* interface of In₀.₇₅Ga₀.₂₅As₀.₁₈₇₅P₀.₈₁₂₅ with In₀.₃₁₂₅Al₀.₆₈₇₅As on GaAs₀.₇₅Sb₀.₂₅(110): ML-HSE06 + spin-orbit coupling (remark: this method failed a lab check) valence-band offset (In₀.₇₅Ga₀.₂₅As₀.₁₈₇₅P₀.₈₁₂₅ minus In₀.₃₁₂₅Al₀.₆₈₇₅As) 0.0 eV
* SrIn₁₆Se₇As₁₆ (P1), (1̄11) surface plane: ML-r2SCAN meta-GGA γ_surf 0.4 J/m2
* Ba₂SrY₆O₁₂ (P1̄): ML-PBE0 electronic contribution to the dielectric constant 3.6
* Mn₂Te₃O₈ (C2/c): ML-r2SCAN+U effective mass (holes) 11 m_0